Values estimated by a neural network:

## a-Al₃₈.₅Sr₄.₃O₄₇.₅N₉.₇
ML-r2SCAN results
remark: a learned potential made the glass
energy of formation per atom: -2.77 eV per atom

## CaPd2Fe3 in P6/mmm
ML-r2SCAN results
electron-phonon resistivity at 300 K: 16.2 μΩ-cm

## Ba₂Nb₂O₇ in Cmcm
ML-DD-r2SCANH with spin-orbit coupling results
estimated Eg: 4.72 eV

## CaGa₂Ni₂ in I4/mmm
ML-r2SCAN results
estimated Eg: 0.00 eV